| Compound | Functional | Remark | Result |
|---|---|---|---|
| interface of AlP1−xSbx (x = 0.4375) with CdxMg1−xSe (x = 0.3125) (substrate: InAs0.75P0.25(001)) | ML-HSE06+SOC | this method failed a lab check | VBO (AlP0.5625Sb0.4375 − Cd0.3125Mg0.6875Se) 1.50 eV |
| interface of Cd0.25Mg0.75S0.9375Se0.0625 with Zn0.4375Cd0.5625S0.4375Se0.5625 (substrate: Zn0.8125Mg0.1875Se(001)) | ML-HSE06+SOC | this method failed a lab check | VBO (Cd0.25Mg0.75S0.9375Se0.0625 − Zn0.4375Cd0.5625S0.4375Se0.5625) -0.97 eV |
| interface of In0.5Ga0.5As0.9375Sb0.0625 with In0.25Al0.75As0.875Sb0.125 (substrate: InAs(001)) | ML-HSE06+SOC | this method failed a lab check | VBO (In0.5Ga0.5As0.9375Sb0.0625 − In0.25Al0.75As0.875Sb0.125) 0.23 eV |
| interface of InAs1−xPx (x = 0.375) with gallium antimonide (substrate: GaSb(110)) | ML-HSE06+SOC | this method failed a lab check | VBO (InAs0.625P0.375 − GaSb) -0.69 eV |
| interface of gallium antimonide with In0.4375Al0.5625P0.625Sb0.375 (substrate: InP(110)) | ML-HSE06+SOC | this method failed a lab check | VBO (GaSb − In0.4375Al0.5625P0.625Sb0.375) 0.92 eV |
| interface of AlxGa1−xAs (x = 0.5625) with In0.25Al0.75As0.5P0.5 (substrate: GaAs(110)) | ML-HSE06+SOC | this method failed a lab check | VBO (Al0.5625Ga0.4375As − In0.25Al0.75As0.5P0.5) 0.30 eV |
| interface of In0.4375Ga0.5625As0.9375Sb0.0625 with In0.9375Al0.0625As0.8125P0.1875 (substrate: InP(001)) | ML-HSE06+SOC | this method failed a lab check | VBO (In0.4375Ga0.5625As0.9375Sb0.0625 − In0.9375Al0.0625As0.8125P0.1875) 0.09 eV |
| interface of Si0.3125Ge0.59375Sn0.09375 with silicon (substrate: Si0.65625Ge0.34375(001)) | ML-HSE06+SOC | this method failed a lab check | VBO (Si0.3125Ge0.59375Sn0.09375 − Si) 0.78 eV |
| In0.125Ga0.875As/CdS0.375Se0.5Te0.125 on AlSb(110) | ML-HSE06+SOC | this method failed a lab check | VBO (In0.125Ga0.875As − CdS0.375Se0.5Te0.125) 0.97 eV |
| interface of InxGa1−xP (x = 0.5) with silicon (substrate: GaAs(110)) | ML-HSE06+SOC | this method failed a lab check | VBO (In0.5Ga0.5P − Si) -0.32 eV |
| interface of AlxGa1−xAs (x = 0.875) with AlxGa1−xAs (x = 0.625) (substrate: In0.125Ga0.875As(001)) | ML-HSE06+SOC | this method failed a lab check | VBO (Al0.875Ga0.125As − Al0.625Ga0.375As) -0.16 eV |
| interface of AlxGa1−xN (x = 0.1875) with In0.125Al0.5Ga0.375N (substrate: AlN(0001)) | ML-HSE06+SOC | this method failed a lab check | VBO (Al0.1875Ga0.8125N − In0.125Al0.5Ga0.375N) 0.00 eV |
| interface of cadmium telluride with zinc sulfide (substrate: Zn0.5Cd0.5Te(001)) | ML-HSE06+SOC | this method failed a lab check | VBO (CdTe − ZnS) 0.69 eV |
| interface of AlxGa1−xAs (x = 0.1875) with InxGa1−xP (x = 0.125) (substrate: GaAs(001)) | ML-HSE06+SOC | this method failed a lab check | VBO (Al0.1875Ga0.8125As − In0.125Ga0.875P) 0.22 eV |
| In0.4375Al0.5625As0.5625P0.4375/In0.1875Al0.8125As on In0.6875Al0.3125P(001) | ML-HSE06+SOC | this method failed a lab check | VBO (In0.4375Al0.5625As0.5625P0.4375 − In0.1875Al0.8125As) -0.06 eV |
| interface of HgxMg1−xS (x = 0.0625) with Al0.25Ga0.75As0.9375Sb0.0625 (substrate: Ge(110)) | ML-HSE06+SOC | this method failed a lab check | VBO (Hg0.0625Mg0.9375S − Al0.25Ga0.75As0.9375Sb0.0625) -2.31 eV |
| interface of CdxMg1−xSe (x = 0.125) with In0.8125Ga0.1875As0.0625P0.9375 (substrate: InP(110)) | ML-HSE06+SOC | this method failed a lab check | VBO (Cd0.125Mg0.875Se − In0.8125Ga0.1875As0.0625P0.9375) -1.28 eV |
| interface of Si0.59375Ge0.3125Sn0.09375 with GaAs1−xPx (x = 0.8125) (substrate: Si0.78125Ge0.21875(110)) | ML-HSE06+SOC | this method failed a lab check | VBO (Si0.59375Ge0.3125Sn0.09375 − GaAs0.1875P0.8125) 0.72 eV |
| AlAs0.0625Sb0.9375/Al0.625Ga0.375As0.75Sb0.25 on InP(001) | ML-HSE06+SOC | this method failed a lab check | VBO (AlAs0.0625Sb0.9375 − Al0.625Ga0.375As0.75Sb0.25) 0.39 eV |
| interface of In0.3125Ga0.6875As0.0625Sb0.9375 with In0.5Al0.5As0.75Sb0.25 (substrate: InP(001)) | ML-HSE06+SOC | this method failed a lab check | VBO (In0.3125Ga0.6875As0.0625Sb0.9375 − In0.5Al0.5As0.75Sb0.25) 0.86 eV |
| In0.25Ga0.75As0.1875Sb0.8125/Al0.875Ga0.125As0.0625Sb0.9375 on InP(001) | ML-HSE06+SOC | this method failed a lab check | VBO (In0.25Ga0.75As0.1875Sb0.8125 − Al0.875Ga0.125As0.0625Sb0.9375) 0.38 eV |
| In0.125Ga0.875As0.4375Sb0.5625/In0.6875Al0.3125As0.875P0.125 on Ge(110) | ML-HSE06+SOC | this method failed a lab check | VBO (In0.125Ga0.875As0.4375Sb0.5625 − In0.6875Al0.3125As0.875P0.125) 0.74 eV |
| interface of GaAs1−xSbx (x = 0.125) with In0.375Al0.625As0.5P0.5 (substrate: InP(001)) | ML-HSE06+SOC | this method failed a lab check | VBO (GaAs0.875Sb0.125 − In0.375Al0.625As0.5P0.5) 0.66 eV |
| interface of gallium antimonide with GaAs1−xSbx (x = 0.25) (substrate: GaAs(001)) | ML-HSE06+SOC | this method failed a lab check | VBO (GaSb − GaAs0.75Sb0.25) 0.76 eV |